{"formula": "Ga8AuY3", "sg": "R3m, no. 160", "xc": "ML-r2SCAN meta-GGA", "width of hyperbolic range [eV]": 0.00}
{"formula": "Ta5Te6Se4", "sg": "R-3m, no. 166", "xc": "ML-r2SCAN+rVV10", "width of hyperbolic range [eV]": 0.14}
{"formula": "La3ScSb4", "sg": "I4/mmm, no. 139", "xc": "ML-r2SCAN meta-GGA", "width of hyperbolic range [eV]": 0.00}
{"formula": "HfIr4Al3", "sg": "Amm2", "xc": "ML-r2SCAN meta-GGA", "width of hyperbolic range [eV]": 0.03}